These calculated values have been blurred a little, so none is exact

| Crystal | Case | Functional | Binding energy E_b ((Zr_Hf–Vac_O)^-1 from Zr_Hf^0 + Vac_O^-1, positive = bound) [eV] |
|---|---|---|---|
| baddeleyite-type hafnia | vacancy–Zr defect pair (Vac_O–Zr_Hf) | approximate HSE06 | 0.5 |